# Output of a DFT surrogate for possibly hypothetical materials (not first-principles results)

Q: What does ML-r²SCAN+rVV10 give for Sb4O5Cl2 in P21/c?
A: The splitting between the lowest and second-lowest conduction bands is 0.03 eV.